| Crystal | Symmetry | System | Theory | Result |
|---|---|---|---|---|
| monolayer PtSe<sub>2</sub>/As (0001) | - | - | ML-r2SCAN+rVV10 | W<sub>ad</sub> (unrelaxed) 0.3 J/m² |
| ordered In<sub>0.5</sub>Ga<sub>1.5</sub>O<sub>3</sub> | Cm, no. 8 | (10-1) surface plane | ML-DFT (r2SCAN) | surface energy σ 0.9 J/m² |